ML estimates for possibly hypothetical materials (not simulated directly)

According to ML-DFT (r2SCAN), triclinic C12H10O2 [P-1] (remark: without LO-TO splitting) has a highest optical phonon frequency at Γ of 3254 cm-1.
According to ML-r2SCAN+rVV10 with HSE06 band edges, the monoclinic MoO2(100)/AlTaO4(010) contact (remark: this method failed a lab check) has an electron injection barrier of 1.49 eV.
According to ML-DFT (PBEsol), the tetragonal CaPPd5 (110) surface [P4/mmm] has a surface energy γ of 1.48 J m⁻².
At the ML-HSE06+D3 level, orthorhombic BaMg2S3 [Immm] shows an E_f of -1.85 eV per atom.
According to ML-DFT (r2SCAN), Ba5CuAs3 [P63/mcm] has an ε_∞ of 11.3.
At the ML-HSE06 + spin-orbit coupling level, InAs0.3125P0.6875/InP on Ge(110) (remark: this method failed a lab check) shows an electron barrier from the first layer into the second layer of 0.14 eV.
At the ML-hybrid DFT (HSE06) level, the hexagonal CaTe (21-30) surface [P63mc] (from the bulk band edges) shows an ionization potential (IP) of 5.80 eV.
According to ML-r2SCAN with HSE06 band edges, a P-on-S substitution in orthorhombic CdCu2S2SiTe2 [Fmm2] (at the defect's most favorable μ limit) (remark: further charges may be stable) has a formation energy with the Fermi level at midgap of 0.64 eV.
According to ML-HSE06 + spin-orbit coupling, a Zn0.5Cd0.5S0.8125Te0.1875/Si0.90625Sn0.09375 heterostructure grown on Ge(110) (remark: this method failed a lab check) has a hole barrier from the first layer into the second layer of -0.96 eV.
According to ML-DFT (r2SCAN), Te43Ge33Se24 glass (remark: a learned potential made the glass) has a low-frequency dielectric constant of 18.4.
According to ML-DFT (r2SCAN), tetragonal As6Ir2La5Ru3Sr8 [I4/mmm] has an unscreened plasma frequency of 2.03 eV.
According to ML-r2SCAN+rVV10, Si0.59C0.15H0.26 glass (density 1.749 g/cm³) (remark: a learned potential made the glass) has a formation energy E_f of 0.25 eV per atom.
At the ML model of a dielectric-dependent hybrid + spin-orbit coupling level, a KTaO3/PbHf0.75Ti0.25O3 heterostructure grown on AgNbO3(001) (remark: this method failed a lab check) shows a hole barrier from the first layer into the second layer of -1.16 eV.
According to ML-HSE06 + spin-orbit coupling, an In0.4375Ga0.5625As0.3125P0.6875/In0.375Al0.625P heterostructure grown on GaSb(001) (remark: this method failed a lab check) has a hole barrier from the first layer into the second layer of 0.36 eV.
At the ML-DFT (r2SCAN) level, the ScPd2Ga/ZnO(0001) interface shows an interfacial energy of -2.59 J m⁻².
At the ML-DFT (r2SCAN) level, hexagonal Pt2ScSn [P63/mmc] shows an unscreened plasma frequency of 4.64 eV.